Neither calculated nor measured, every value below is a machine-learned model's estimate of what the named method would find. Some random noise has been added.

Applied to Sr on Ga's site next to interstitial C in CuAu-I ordered InGaAs2 (P-4m2, an ordered alloy), ML-estimated HSE06 gives the binding energy E_b (positive means attraction) for neutral defects as about 1.0 eV.
For the neutral-pair binding energy (positive when the pair is more stable than its separate neutral parts) of the first-neighbour pair formed by arsenic at a site normally held by Se and hafnium occupying one W site in monolayer WSe$_2$, ML-estimated HSE06 yields 0.75 eV.
With the ML-estimated HSE06 functional, the complex binding energy (neutral pair from neutral constituents, > 0 is attractive) for the Co_i-S_i complex in sinoite (N2OSi2) works out to 3.7 eV.
The binding energy (neutral defects, isolated defects minus complex) for Sr on Al's site next to interstitial W in rhombohedral LaAlO3 (R-3c), according to ML-estimated HSE06, is 4.8 eV.
If you need the association energy (neutral defects, positive if bound) for the (Mn_La + Co_Al) complex in rhombohedral LaAlO₃ (No. 167), ML-estimated HSE06 gives about 0.8 eV.
For the pairing energy (energy cost of separating the pair) for neutral defects of a vacancy of Te next to Mo on Cd's site in zinc-blende CdTe (F-43m), ML-estimated HSE06 yields 0.1 eV.
The ML-estimated HSE06 number for the binding energy (positive if they attract) (between neutral defects) of C replacing O paired with H in an interstitial position in cubic Y2O3 (Ia-3) is 4.54 eV.
What does ML-estimated HSE06 give for the binding energy E_b (neutral pair from neutral constituents, positive if bound) of Cu_i-S_i in InP? about 0.74 eV.
